ML-r2SCAN+rVV10 with HSE06 band edges gives Ir(001) on SiC(110) (zinc blende structure) an n-SBH of 0.91 eV.

ML-r2SCAN+rVV10 with HSE06 band edges predicts that Ag (111) on top of V<sub>2</sub>O<sub>5</sub> (001) has an n-SBH of 0.55 eV.

ML-r2SCAN+rVV10 with HSE06 band edges predicts that Hf (0001) on top of AlF<sub>3</sub> (10−10) has an n-SBH of 3.18 eV.

ML-r2SCAN+rVV10 with HSE06 band edges gives Ce (001) on top of ZnTiO<sub>3</sub> (10−14) an n-SBH of 0.78 eV.

ML-r2SCAN+rVV10 with HSE06 band edges predicts that Ni (001) on top of NaTaO<sub>3</sub> (010) has an n-SBH of 0.43 eV.

ML-r2SCAN+rVV10 with HSE06 band edges predicts that La (111) on top of Mg<sub>2</sub>SiO<sub>4</sub> (100) has an n-SBH of 1.95 eV.

ML-r2SCAN+rVV10 with HSE06 band edges predicts that Re (0001) on top of La<sub>2</sub>O<sub>3</sub> (0001) has an n-SBH of 1.87 eV.

ML-r2SCAN+rVV10 with HSE06 band edges predicts that Bi (0001) on top of bixbyite-structured In<sub>2</sub>O<sub>3</sub> (110) has an n-SBH of 0.12 eV.

ML-r2SCAN+rVV10 with HSE06 band edges gives TiAl(101) on ScPO4(100) (zircon structure) an n-SBH of 1.76 eV.

ML-r2SCAN+rVV10 with HSE06 band edges predicts that Ni (111) on top of TeO<sub>2</sub> (101) has an n-SBH of 1.76 eV.

ML-r2SCAN+rVV10 with HSE06 band edges gives TiN (001) on top of BaO (001) an n-SBH of 0.32 eV.

ML-r2SCAN+rVV10 with HSE06 band edges predicts that Ni (001) on top of SrO (110) has an n-SBH of 1.73 eV.

ML-r2SCAN+rVV10 with HSE06 band edges gives CuPd(110) on SnO(001) (litharge structure) an n-SBH of -0.18 eV.

ML-r2SCAN+rVV10 with HSE06 band edges predicts that Cd(0001) on BaO-ended BaZrO3(001) (cubic perovskite structure) has an n-SBH of 1.84 eV.

ML-r2SCAN+rVV10 with HSE06 band edges gives Cu (111) on top of CaF<sub>2</sub> (111) an n-SBH of 3.99 eV.

ML-r2SCAN+rVV10 with HSE06 band edges gives Al (001) on top of rutile-structured GeO<sub>2</sub> (101) an n-SBH of 0.25 eV.

ML-r2SCAN+rVV10 with HSE06 band edges predicts that Zn (0001) on top of Y<sub>2</sub>O<sub>3</sub> (110) has an n-SBH of 2.13 eV.

ML-r2SCAN+rVV10 with HSE06 band edges predicts that Ni (001) on top of bixbyite-structured In<sub>2</sub>O<sub>3</sub> (110) has an n-SBH of -0.17 eV.

ML-r2SCAN+rVV10 with HSE06 band edges predicts that In (101) on top of HfGeO<sub>4</sub> (112) has an n-SBH of 2.71 eV.

ML-r2SCAN+rVV10 with HSE06 band edges gives Cu (001) on top of Sr-terminated SrHfO<sub>3</sub> (010) an n-SBH of 2.42 eV.

ML-r2SCAN+rVV10 with HSE06 band edges predicts that Au (001) on top of MgF<sub>2</sub> (101) has an n-SBH of 3.82 eV.

ML-r2SCAN+rVV10 with HSE06 band edges predicts that Ir(111) on LaAlO3(10−10) (rhombohedral perovskite structure) has an n-SBH of 2.57 eV.

ML-r2SCAN+rVV10 with HSE06 band edges predicts that Ru (0001) on top of YPO<sub>4</sub> (100) has an n-SBH of 3.72 eV.

ML-r2SCAN+rVV10 with HSE06 band edges gives Cd (0001) on top of WO<sub>3</sub> (001) an n-SBH of 0.30 eV.